Co3Au (P21/m) by ML-r2SCAN -> mean atomic volume 12.6 Å3/atom
YCuI4 (C2/m, no. 12) by ML-r2SCAN -> mean atomic volume 38.1 Å3/atom